Predictions of a model fitted to DFT for known or invented materials (not simulated directly).

ML-DD-RSH-CAM run on GeO4Si (I4_1/amd), vacant oxygen site (remark: further charges may be stable) finished: (+1/0) CTL above the VBM = 4.14 eV
ML-r²SCAN run on AsNbOY (P4/nmm), (1 1 1) facet finished: surface formation energy = 1.12 J m⁻²
ML-HSE run on LiMn2Ni2Ag3O8 (P2/m) finished: optical permittivity ε_opt = 6.45
ML-r2SCAN+U, with HSE06's ε∞ run on Mg2Ge3O8 (C2/m) finished: static dielectric constant ε_0 = 9.1